Within ML-r²SCAN+D3, non-crystalline Se56S28Sb16 (remark: a learned potential made the glass) is found to have an estimated electronic gap not counting tail states of 1.31 eV.

Within ML-r²SCAN+D3, non-crystalline Te58Ge28Si14 (remark: a learned potential made the glass) is found to have an estimated electronic gap not counting tail states of 1.06 eV.

non-crystalline SiO2-Y2O3 (molar ratio 70.1:29.9) was studied in ML-HSE06 (remark: a learned potential made the glass), where its estimated band gap including tail states equals 5.73 eV.

non-crystalline S58Se20Si12Te10 was studied in ML-HSE06 (remark: a learned potential made the glass), where its estimated electronic gap not counting tail states equals 2.44 eV.

non-crystalline Ge49S41Si10 was studied in ML-r²SCAN+D3 (remark: a learned potential made the glass), where its estimated electronic gap not counting tail states equals 1.47 eV.

Within ML-HSE06, amorphous Sr48Y33Si19 oxide (remark: a learned potential made the glass) is found to have an estimated band gap including tail states of 4.67 eV.

non-crystalline As64Al26S10 was studied in ML-r²SCAN+D3 (remark: a learned potential made the glass), where its estimated electronic gap not counting tail states equals 1.90 eV.

Within ML-HSE06, amorphous Ga15S85 (remark: a learned potential made the glass) is found to have an estimated electronic gap not counting tail states of 2.43 eV.